Calculated results with some random noise added

approximate DFT-HSE06 run on HZO (Pc), C–Sc complex (C_O–Sc_Hf), ordered alloy (remark: the host may rearrange around C_O–Sc_Hf(+5); C_O–Sc_Hf(+5) may not be converged; the host may rearrange around C_O(+6); C_O(+6) may not be converged) finished: binding energy (positive if they attract) (C_O(+6) + Sc_Hf(-1) → C_O–Sc_Hf(+5)) = 1.31 eV
approximate DFT-HSE06 run on ferroelectric orthorhombic hafnium oxide, Sr–Y complex (Sr_Hf–Y_Hf) (remark: the host may rearrange around Sr_Hf–Y_Hf(+1); the host may rearrange around Sr_Hf(+1)) finished: binding energy (positive if they attract) (Sr_Hf(+1) + Y_Hf(0) → Sr_Hf–Y_Hf(+1)) = 0.63 eV
approximate DFT-HSE06 run on diamond cubic silicon, C–Fe complex (C_Si–Fe_i) finished: binding energy (positive if they attract) (between neutral defects) = -0.38 eV
approximate DFT-HSE06 run on 4H-silicon carbide, P–N complex (P_Si–N_i) (remark: N_i can rearrange into a lower defect) finished: binding energy (positive if they attract) (Fermi level at mid-gap) = 0.44 eV
approximate DFT-HSE06 run on β-silicon nitride (P63/m), C–O complex (C_N–O_i) finished: binding energy (positive if they attract) (C_N(+1) + O_i(+1) → C_N–O_i(+2)) = 2.83 eV
approximate DFT-HSE06 run on corundum (alumina), Ge–vacancy complex (Ge_Al–V_Al) (remark: Ge_Al–v_Al(+2) can rearrange into a lower defect; the host may rearrange around Ge_Al–v_Al(+2); Ge_Al–v_Al can rearrange into a lower defect; v_Al(+3) can rearrange into a lower defect; the host may rearrange around v_Al(+3); v_Al can rearrange into a lower defect) finished: binding energy (positive if they attract) (Fermi level at the valence band's top) = -0.37 eV
approximate DFT-HSE06 run on c-indium oxide, Ga–Ga complex (Ga_In–Ga_In) finished: binding energy (positive if they attract) (between neutral defects) = -0.25 eV
approximate DFT-HSE06 run on beta-gallium oxide (C2/m), Mg–vacancy complex (Mg_Ga–V_Ga) (remark: Mg_Ga–v_Ga(-1) has rearranged away from the named sites; Mg_Ga–v_Ga can rearrange into a lower defect; v_Ga can rearrange into a lower defect) finished: binding energy (positive if they attract) (Mg_Ga(-1) + v_Ga(0) → Mg_Ga–v_Ga(-1)) = -0.13 eV
approximate DFT-HSE06 run on wurtzite zinc oxide, Na–Na complex (Na_Zn–Na_Zn) (remark: a level of Na_Zn may be missing) finished: binding energy (positive if they attract) (Fermi level at the conduction band's bottom) = -0.59 eV
approximate DFT-HSE06 run on α-quartz SiO2 (P3221), C on O's site next to interstitial H finished: binding energy (positive if they attract) (between neutral defects) = 5.39 eV
approximate DFT-HSE06 run on monoclinic zirconia (P21/c), Sc–Ti complex (Sc_Zr–Ti_Zr) finished: binding energy (positive if they attract) (Sc_Zr(0) + Ti_Zr(0) → Sc_Zr–Ti_Zr(0)) = -0.23 eV
approximate DFT-HSE06 run on IGZO (P2/m), Zn–H complex (Zn_Ga–H_i), ordered alloy finished: binding energy (positive if they attract) (Zn_Ga(-1) + H_i(+1) → Zn_Ga–H_i(0)) = 0.89 eV